Q: What does ML-r²SCAN+rVV10 give for Cu3WO6 (R3)?
A: The shear modulus is 49 GPa.

Q: What does ML-r²SCAN+U give for Ba3LuB9O18 (P63/m)?
A: The shear modulus is 31.1 GPa.